compound, symmetry, system, method, activation energy for migration [eV]
Cl3 Sc1, "Pnma, #62", "Cl hopping between interstitial positions, ion charge: -1, path: the easiest", ML-r2SCAN on a learned potential's paths, 0.38
As2 Mg3, "Ia-3, #206", "Mg hopping between interstitial positions, ion charge: 2, path: the easiest", ML-r2SCAN on a learned potential's paths, 1.07
Ga4 Si1, "P3m1, #156", "Si hopping between interstitial positions, path: the easiest", ML-r2SCAN on a learned potential's paths, 0.31
Ga3Fe16Ni18Au, Amm2, "Au migration by the interstitial mechanism, path: the easiest", ML-r2SCAN on a learned potential's paths, 0.45
MgZn4Se5, I-4m2, "Zn migration by the interstitial mechanism, charge: 2, path: the easiest", ML-r2SCAN on a learned potential's paths, 0.61
Lu2 Pd3 S6, "Im-3m, #229", "migration of the Lu vacancy, ion charge: 2, path: the easiest", ML-r2SCAN on a learned potential's paths, 1.66
Li3 Sn1 Te1, "P4/nmm, #129", "migration of the Li vacancy, path: the easiest", ML-r2SCAN on a learned potential's paths, 0.27
C1 Sn4, "Pmma, #51", "migration of the C vacancy, path: the easiest", ML-r2SCAN on a learned potential's paths, 1.92